{"formula": "Sr5BaO6", "sg": "C2/m, #12", "xc": "ML-r2SCAN+rVV10 shifted to the HSE06 gap", "direct absorption at 589 nm [per μm]": 0.0}